{"compound": "FO5Zn3", "space_group": "R3m, #160", "method": "ML-r2SCAN+U and HSE06", "largest shear thickness coupling k2 [%]": 3}